{"compound": "amorphous (HfO2)0.359(MgO)0.348(SrO)0.207(Al2O3)0.087", "method": "ML-r2SCAN+rVV10", "remark": "a learned potential made the glass", "formation energy [eV per atom]": -3.35}